# Machine-learning estimates for materials that may not exist (not first-principles results)

With ML-r2SCAN+rVV10 with HSE06 band edges, we obtain for F_{Te} in orthorhombic Rb₂Te₃ (space group No. 62) (in the growth regime where the defect forms most readily) (remark: further charges may be stable) a defect formation enthalpy with the Fermi energy at midgap of 1.23 eV.
With ML-DFT (r2SCAN), we obtain for the (0001) surface of TaFe3Ni13Ag2 (space group P6/mmm) a work function φ of 4.63 eV.
With ML-DFT (r2SCAN), we obtain for Mg4AuSn (space group F-43m) a K0 of 55 GPa.
Calculations on a tetragonal Y₅GeSi₂(001) slab (space group No. 140) with ML-DFT (r2SCAN) yield a work function φ of 3.76 eV.